* monoclinic MoO$_{2}$(010) on a ScB$_{2}$(10$\bar{1}$1) substrate: ML-r2SCAN+rVV10 (remark: this method failed a lab check) work per unit area to separate the interface into two free surfaces 2.66 J m-2
* Pm-3m Sr3SnO(100) on R-3c AlF3(11-20): ML-r2SCAN+rVV10 (remark: this method failed a lab check) work per unit area to separate the interface into two free surfaces 1.42 J m-2
* NaI(100) on a Ga$_{4}$GeO$_{8}$(20$\bar{1}$) substrate: ML-r2SCAN+rVV10 (remark: this method failed a lab check) work per unit area to separate the interface into two free surfaces 0.26 J m-2
* Ge(110) on an AlInAs$_{2}$(112) [zincblende (110)] substrate: ML-r2SCAN+rVV10 (remark: this method failed a lab check) work per unit area to separate the interface into two free surfaces 2.02 J m-2